Approximate values from a learned model for real and hypothetical materials (not calculations).

| compound | space group | case | theory | defect formation energy [eV] |
|---|---|---|---|---|
| monoclinic Cu2In2PdS5 | Cm, No. 8 | neutral Pd vacancy (V_Pd), in the palladium-rich limit | ML-DFT (r2SCAN) | 0.88 |
| cubic ordered MgSe0.875S0.125 | F-43m, No. 216 | neutral Se vacancy (V_Se), in the selenium-rich limit | ML-r²SCAN+rVV10 | 4.62 |
| cubic BeS2 | Pa-3, No. 205 | neutral Be vacancy (V_Be), in the beryllium-rich limit | ML-DFT (r2SCAN) | 2.50 |
| orthorhombic AuScSe3Sr | Cmcm, No. 63 | neutral Au vacancy (V_Au), in the gold-rich limit | ML-r²SCAN+rVV10 | 0.41 |
| orthorhombic PdSiTe4 | Cmc21, No. 36 | neutral Si vacancy (V_Si), in the silicon-rich limit | ML-DFT (r2SCAN) | 1.11 |
| monoclinic C8H8FNO | Cc, No. 9 | neutral H vacancy (V_H), in the hydrogen-rich limit | ML-DFT (r2SCAN) | 1.89 |
| trigonal Al3CuSe | P-3m1, No. 164 | neutral Cu vacancy (V_Cu), in the copper-rich limit | ML-DFT (r2SCAN) | 1.39 |
| tetragonal Cu2Si2Sr | I4/mmm, No. 139 | neutral Sr vacancy (V_Sr), in the strontium-rich limit | ML-DFT (r2SCAN) | 3.95 |
| orthorhombic CsMgO3Y | Cmcm, No. 63 | neutral O vacancy (V_O), in the oxygen-rich limit | ML-hybrid DFT (HSE06) | 6.26 |
| monoclinic Al2BN3 | P21, No. 4 | neutral N vacancy (V_N), in the nitrogen-rich limit | ML-DFT (r2SCAN) | 5.20 |
| monoclinic B8Pd6Zr7 | Pm, No. 6 | neutral Zr vacancy (V_Zr), in the zirconium-rich limit | ML-DFT (r2SCAN) | 3.64 |
| tetragonal Al8CrFeLa | P4/nmm, No. 129 | neutral Al vacancy (V_Al), in the aluminum-rich limit | ML-DFT (r2SCAN) | 1.38 |
| orthorhombic O4SrTiY | Amm2, No. 38 | neutral O vacancy (V_O), in the oxygen-rich limit | ML-DFT (r2SCAN) | 6.39 |
| monoclinic B2N5Nd3 | P21/c, No. 14 | neutral B vacancy (V_B), in the boron-rich limit | ML-DFT (r2SCAN) | 5.24 |
| AuScHf2N2 | P63/mmc | neutral N vacancy, N-rich | ML-DFT (r2SCAN) | 4.43 |
| tetragonal O5RuY2 | I4/m, No. 87 | neutral O vacancy (V_O), in the oxygen-rich limit | ML-DFT-PBEsol | 3.35 |
| tetragonal AlCoN2 | P4/mmm, No. 123 | neutral Co vacancy (V_Co), in the cobalt-rich limit | ML-DFT (r2SCAN) | 1.80 |
| trigonal N3Sc2Zr | P-3m1, No. 164 | neutral Sc vacancy (V_Sc), in the scandium-rich limit | ML-DFT (r2SCAN) | 4.83 |
| monoclinic Ag2P2S6Zn | C2/c, No. 15 | neutral S vacancy (V_S), in the sulfur-rich limit | ML-r²SCAN+rVV10 | 1.31 |
| monoclinic AlB4Ga2O12Y | C2, No. 5 | neutral B vacancy (V_B), in the boron-rich limit | ML-DFT (r2SCAN) | 9.89 |
| Ag2Li6As | P-3 | neutral Ag vacancy, Ag-rich | ML-DFT (r2SCAN) | 0.60 |
| AuRh3Ge2 | C2/m | neutral Au vacancy, Au-rich | ML-DFT (r2SCAN) | 0.68 |
| Mg3MoO2N2 | P63/mmc | neutral N vacancy, N-rich | ML-DFT (r2SCAN) | 4.00 |
| monoclinic O7PVZn2 | Cm, No. 8 | neutral Zn vacancy (Vac_Zn), in the zinc-rich limit | ML-DFT (r2SCAN) | 6.35 |